Estimates, from a fitted model

# ML-estimated lattice constant a [Å]
Ba$_{3}$ZnP$_{2}$O$_{9}$ (P6$_{3}$/mmc, #194): 6.08
CsNaPdC$_{2}$ (P-3m1, #164): 5.20
NiTePbO$_{6}$ (P312, #149): 5.02
YCoGe$_{3}$ (I4mm, #107): 4.20
EuSb4Ru6 (P-6m2): 7.4
TiFeLaPbO6 (P4mm): 3.81
TiNiP (F-43m): 6.04
Sc$_{0.9}$Al$_{0.1}$N (Fm-3m, #225): 4.79